Machine-learning estimates, not calculations

[ML-DFT-r2SCAN] Si, Zr hopping between interstitial positions, q=+1: migration barrier = 2.25 eV
[surrogate DFT-HSE06] corundum (Al2O3), H interstitial neighboring a P atom occupying an Al lattice site (H_i–P_Al): binding energy (positive if they attract) (P_Al(0) + H_i(+1) → P_Al–H_i(+1)) = 1.81 eV
[surrogate DFT-HSE06] SnO2 in P42/mnm, Br migration by the interstitial mechanism, rutile, charge -1: migration barrier = 0.31 eV
[estimated DFT-HSE06] ZrO2 in P21/c, Sr migration by the interstitial mechanism, monoclinic, charge +2: migration barrier = 2.17 eV
[surrogate DFT-HSE06] alpha-quartz GeO2 in P3121, Si on Ge's site next to interstitial C (remark: shallow levels aren't counted): transition level above valence band (+1/0) = 3.42 eV
[ML-predicted DFT-HSE06] wurtzite ZnO in P63mc, Sb on Zn's site next to interstitial Zn (remark: shallow levels aren't counted): transition level above valence band (+3/+2) = 1.88 eV
[ML-predicted DFT-r2SCAN] MgO, vacancy-assisted diffusion of substitutional Mn on Mg sites, q=+1: migration barrier = 3.02 eV
[ML-DFT-r2SCAN] polar orthorhombic HfO2, P hopping between interstitial positions, q=+1: migration barrier = 1.13 eV
[estimated DFT-HSE06] ordered Hf0.5Zr0.5O2 in Pc, monoclinic, Sr atom occupying a Zr lattice site neighboring an Al atom occupying a Zr lattice site (SrZr–AlZr), ordered arrangement of the alloy atoms: binding energy (positive if they attract) (between neutral defects) = 1.36 eV
[ML-DFT-HSE06] zinc-blende GaP in F-43m, vacancy of P next to interstitial C: binding energy (positive if they attract) (Fermi level at the valence band's top) = 1.45 eV
[ML-estimated DFT-HSE06] GaAs, O interstitial neighboring a N atom occupying an As lattice site (O_i–N_As): binding energy (positive if they attract) (N_As(0) + O_i(0) → N_As–O_i(0)) = 0.57 eV
[ML-estimated DFT-HSE06] InP, Co interstitial neighboring a Mo atom occupying an In lattice site (Co_i–Mo_In): binding energy (positive if they attract) (Mo_In(+2) + Co_i(+1) → Mo_In–Co_i(+3)) = -0.55 eV
[estimated DFT-HSE06] Ge, O interstitial neighboring substitutional Bi (O_i–Bi_Ge): binding energy (positive if they attract) (Fermi level at mid-gap) = 0.01 eV
[ML-DFT-HSE06] C in Fd-3m, S on C's site next to interstitial Co: binding energy (positive if they attract) (S_C(0) + Co_i(-1) → S_C–Co_i(-1)) = 2.73 eV
[ML-predicted DFT-HSE06] anatase TiO2 in I41/amd, Li on Ti's site next to interstitial N: binding energy (positive if they attract) (between neutral defects) = 3.85 eV
[ML-DFT-HSE06] AlN, S atom occupying a N lattice site neighboring a Na atom occupying an Al lattice site (SN–NaAl) (remark: shallow levels aren't counted): transition level below conduction band (+1/0) = 4.71 eV
[ML-estimated DFT-HSE06] monoclinic Ga2O3, interstitial O neighboring a Na atom occupying a Ga lattice site (O_i–Na_Ga) (remark: shallow levels aren't counted): transition level above valence band (+2/+1) = 0.61 eV
[ML-predicted DFT-HSE06] alpha-quartz SiO2 in P3221, trigonal, vanadium interstitial neighboring a Na interstitial: binding energy (positive if they attract) (Na_i(-1) + vanadium_i(0) → Na_i–vanadium_i(-1)) = 1.18 eV
[surrogate DFT-HSE06] 4H-SiC, S atom occupying a C lattice site neighboring an O atom occupying a Si lattice site (SC–OSi): binding energy (positive if they attract) (O_Si(-2) + S_C(0) → O_Si–S_C(-2)) = 4.02 eV
[surrogate DFT-HSE06] GaN, interstitial N neighboring a Cu interstitial (N_i–Cu_i) (remark: shallow levels aren't counted): transition level below conduction band (+2/+1) = 2.1 eV
[estimated DFT-r2SCAN] ZnTe in F-43m, W migration by the interstitial mechanism, zinc-blende, charge 0: migration barrier = 1.2 eV
[ML-predicted DFT-HSE06] h-BN in P63/mmc, Ba on B's site next to In on B's site: binding energy (positive if they attract) (Ba_B(-1) + In_B(0) → Ba_B–In_B(-1)) = 0.54 eV
[ML-DFT-HSE06] hexagonal La2O3, Si atom occupying a La lattice site neighboring a C atom occupying an O lattice site (SiLa–CO) (remark: shallow levels aren't counted): transition level below conduction band (+3/+1) = 2.13 eV
[ML-predicted DFT-HSE06] cubic In2O3, Si atom occupying an In lattice site neighboring a Ca atom occupying an In lattice site (SiIn–CaIn) (remark: shallow levels aren't counted): transition level above valence band (+2/+1) = 0.36 eV
[surrogate DFT-HSE06] hafnon (HfSiO4), I atom occupying an O lattice site neighboring a Cl atom occupying an O lattice site (IO–ClO) (remark: shallow levels aren't counted): transition level above valence band (0/-2) = 6.34 eV
[estimated DFT-HSE06] zinc-blende Si0.5Ge0.5, Ge vacancy neighboring a vanadium atom occupying a Si lattice site, ordered arrangement of the alloy atoms (remark: shallow levels aren't counted): transition level below conduction band (-2/-3) = 0 eV
[ML-estimated DFT-r2SCAN] SrTiO3 in I4/mcm, Ge migration by the interstitial mechanism, tetragonal, charge 0: migration barrier = 0.99 eV
[surrogate DFT-HSE06] ceria (CeO2) in Fm-3m, cubic, Sc atom occupying a Ce lattice site neighboring a N atom occupying an O lattice site (ScCe–NO) (remark: shallow levels aren't counted): transition level above valence band (+3/+2) = 1.61 eV
[ML-estimated DFT-HSE06] CdTe, N interstitial neighboring a Hf atom occupying a Cd lattice site (N_i–Hf_Cd): binding energy (positive if they attract) (Fermi level at mid-gap) = 1.17 eV
[ML-estimated DFT-HSE06] ZrSiO4 in I41/amd, tetragonal, Zr vacancy neighboring a La atom occupying a Si lattice site (VZr–LaSi): binding energy (positive if they attract) (La_Si(-1) + v_Zr(-3) → La_Si–v_Zr(-4)) = 0.98 eV
[ML-predicted DFT-HSE06] CuAu-I ordered In0.5Ga0.5As in P-4m2, tetragonal, W atom occupying a Ga lattice site neighboring a B atom occupying an In lattice site (WGa–BIn), ordered arrangement of the alloy atoms: binding energy (positive if they attract) (between neutral defects) = 0.03 eV